# Properties predicted by machine learning

1. cubic Mn₃Mg₂SrS₈ in P-43m, #215: ML-r2SCAN+rVV10 (remark: without LO-TO splitting) top zone-centre optical mode 368 cm^-1
2. orthorhombic NbBiO₅ in Immm, #71: ML-r²SCAN (remark: without LO-TO splitting) top zone-centre optical mode 829 cm^-1
3. zeolite ABW-type LiZnAsO₄·H₂O: ML-r2SCANh (remark: without LO-TO splitting) top zone-centre optical mode 3662 cm^-1
4. monoclinic W₃BiCo₄Cd₃O₂₀ in P2/c, #13: ML-r²SCAN (remark: without LO-TO splitting) top zone-centre optical mode 840 cm^-1
5. orthorhombic MgSr₄Si₂N₆ in Fddd, #70: ML-r²SCAN (remark: without LO-TO splitting) top zone-centre optical mode 898 cm^-1
6. triclinic PtSr₃Te₄ in P-1, #2: ML-r²SCAN (remark: without LO-TO splitting) top zone-centre optical mode 160 cm^-1
7. tetragonal ErW(CN)₈·4H₂O in P4/nmm, #129: ML-r²SCAN (remark: without LO-TO splitting) top zone-centre optical mode 3457 cm^-1
8. triclinic Cr₂Sc₂Se₃S₃ in P-1, #2: ML-r2SCAN+rVV10 (remark: without LO-TO splitting) top zone-centre optical mode 345 cm^-1
9. Na7Ta3Si9O29 in P-42m: ML-r²SCAN (remark: without LO-TO splitting) top zone-centre optical mode 1165 cm^-1
10. tetragonal Ca₈Ba₆Ge₃O₂₀ in I4/mmm, #139: ML-r²SCAN (remark: without LO-TO splitting) top zone-centre optical mode 756 cm^-1
11. α-samarium metaborate: ML-r²SCAN (remark: without LO-TO splitting) top zone-centre optical mode 1458 cm^-1
12. CsZr2Ti3NbO13 in P-1: ML-r2SCANh (remark: without LO-TO splitting) top zone-centre optical mode 896 cm^-1
13. orthorhombic Ga₃AsSe₃ in Pmm2, #25: ML-r2SCAN+rVV10 (remark: without LO-TO splitting) top zone-centre optical mode 299 cm^-1
14. orthorhombic AuCuGe in Pnma, #62: ML-r²SCAN (remark: without LO-TO splitting) top zone-centre optical mode 216 cm^-1
15. triclinic RbPO₃ (rubidium metaphosphate) in P-1, #2: ML-r²SCAN (remark: without LO-TO splitting) top zone-centre optical mode 1264 cm^-1
16. monoclinic HfMg₃BaN₄ in Cm, #8: ML-r²SCAN (remark: without LO-TO splitting) top zone-centre optical mode 731 cm^-1
17. hexagonal CrLaGe₃ in P6₃/mmc, #194: ML-r²SCAN (remark: without LO-TO splitting) top zone-centre optical mode 267 cm^-1
18. orthorhombic HgWO₄ (mercury tungstate) in Pca2₁, #29: ML-r2SCAN+rVV10 (remark: without LO-TO splitting) top zone-centre optical mode 939 cm^-1
19. monoclinic Mo₃Ti₄Ni₃O₂₀ in P2/c, #13: ML-r2SCANh (remark: without LO-TO splitting) top zone-centre optical mode 907 cm^-1
20. triclinic AgAsS₂ in P1, #1: ML-r2SCAN+rVV10 (remark: without LO-TO splitting) top zone-centre optical mode 386 cm^-1
21. tetragonal RhFe₂O₆ in P4₂/mnm, #136: ML-r2SCAN+U (remark: without LO-TO splitting) top zone-centre optical mode 694 cm^-1
22. RhPO4·2H2O in P21/c: ML-r2SCAN+U (remark: without LO-TO splitting) top zone-centre optical mode 3432 cm^-1
23. CaTm2S4 in Pnma: ML-r2SCAN+rVV10 (remark: without LO-TO splitting) top zone-centre optical mode 353 cm^-1
24. tetragonal HgAg₂GeO₄ in I-42d, #122: ML-r²SCAN (remark: without LO-TO splitting) top zone-centre optical mode 727 cm^-1
25. monoclinic SnLi₄Se₄ in P2₁/m, #11: ML-r2SCAN+rVV10 (remark: without LO-TO splitting) top zone-centre optical mode 381 cm^-1
26. BaSn(SbO4)2 in C2/m: ML-HSE (remark: without LO-TO splitting) top zone-centre optical mode 797 cm^-1
27. LiSnF3 in P21/c: ML-r2SCAN+rVV10 (remark: without LO-TO splitting) top zone-centre optical mode 554 cm^-1
28. Rb2PO3F in Pnma: ML-PBE0 (remark: without LO-TO splitting) top zone-centre optical mode 1216 cm^-1
29. beta-pentalithium aluminate: ML-r²SCAN (remark: without LO-TO splitting) top zone-centre optical mode 812 cm^-1
30. orthorhombic MnGdCsTe₃ in Cmcm, #63: ML-r2SCAN+rVV10 (remark: without LO-TO splitting) top zone-centre optical mode 200 cm^-1
31. Ti8Se3 in C2/m: ML-r²SCAN (remark: without LO-TO splitting) top zone-centre optical mode 334 cm^-1
32. trigonal Ga₃Ge₂ in P-3m1, #164: ML-r²SCAN (remark: without LO-TO splitting) top zone-centre optical mode 234 cm^-1